Predictions of a model fitted to DFT for known or invented materials:

| formula | method | remark | result |
|---|---|---|---|
| non-crystalline magnesium silicon potassium aluminum oxide (Mg₀.₃Si₀.₂₉K₀.₂₁Al₀.₂O₁.₂₈₅) | ML-r2SCAN+rVV10 | a learned potential made the glass | formation energy -2.94 eV/atom |
| IrO2 on InAs(110) | ML-r²SCAN | - | interface energy -1.37 J/m² |